These calculated values have been blurred a little, so none is exact

## wurtzite aluminium nitride (P6_3mc, no. 186), beryllium-carbon pair (Be_Al–C_N)
approximate HSE06 results
remark: Be_Al–C_N(+4) may not be converged
(0/4+) thermodynamic transition level below the conduction band edge: 4.69 eV

## β-Ga2O3 (C2/m), Ge on Ga's site next to Si on Ga's site
approximate HSE06 results
E_bind for Ge_Ga[+] + Si_Ga[+] -> (Ge_Ga–Si_Ga)[2+] (energy cost of separating the pair): -0.24 eV

## wurtzite gallium mononitride, lithium-lithium pair (Li_Ga–Li_Ga)
approximate HSE06 results
remark: Li_Ga–Li_Ga(-4) may not be converged
(4−/3−) thermodynamic transition level above the valence band edge: 2.64 eV

## α-quartz silicon(IV) oxide (P3_221, no. 154), magnesium-tin pair (Mg_Si–Sn_Si)
approximate HSE06 results
remark: the host may rearrange around Mg_Si–Sn_Si(+2); the host may rearrange around Mg_Si–Sn_Si(0)
(0/2+) thermodynamic transition level below the conduction band edge: 7.69 eV

## monoclinic zirconium oxide (P2_1/c, no. 14), fluorine-yttrium pair (F_O–Y_Zr)
approximate HSE06 results
E_bind for F_O[+] + Y_Zr[−] -> (F_O–Y_Zr)[0] (energy cost of separating the pair): 0.45 eV

## monoclinic hafnium dioxide, lutetium-scandium pair (Lu_Hf–Sc_Hf)
approximate HSE06 results
E_bind for Lu_Hf[0] + Sc_Hf[0] -> (Lu_Hf–Sc_Hf)[0] (energy cost of separating the pair): 0.87 eV

## α-Al2O3 (R-3c), C on Al's site next to Mg on Al's site
approximate HSE06 results
(2+/3+) thermodynamic transition level above the valence band edge: 0.36 eV

## zinc-blende gallium monoarsenide, carbon-hydrogen pair (C_As–H_i)
approximate HSE06 results
E_bind for C_As[−] + H_i[+] -> (C_As–H_i)[0] (energy cost of separating the pair): 1.41 eV